| crystal | space group | functional | predicted band gap E<sub>g</sub> [eV] |
|---|---|---|---|
| In<sub>8</sub>Au<sub>2</sub>Bi | C2/m, monoclinic | ML-DFT (r2SCAN) | 0.00 |
| ScTi<sub>3</sub>Ir<sub>4</sub> | P4/mmm, tetragonal | ML-DFT (r2SCAN) | 0.00 |
| LaAlF<sub>6</sub> | P4/ncc, tetragonal | ML-r2SCAN+rVV10 | 7.04 |
| Y4Ga4CoPd5Ru | I4/mmm | ML-DFT (r2SCAN) | 0.00 |